Approximate values from a learned model for real and hypothetical materials (not simulated directly)

ML-r2SCAN+rVV10 run on RuAl(110) deposited on rutile-structured SiO2(110) (remark: this method failed a lab check) finished: W_sep = 1.19 J/m²
ML-r2SCAN run on lanthanum tantalum boride (LaTa2B2) (R-3m, #166), (0001) surface finished: vacuum work function = 2.93 eV
ML-r2SCAN+rVV10 run on amorphous As8Sb51Te41 (remark: a learned potential made the glass) finished: Young's modulus = 24.1 GPa
ML-r2SCAN+rVV10 run on amorphous yttrium silicon magnesium phosphorus oxynitride (Y0.36Si0.29Mg0.25P0.1O1.219N0.268) (remark: a learned potential made the glass) finished: Young's modulus = 110 GPa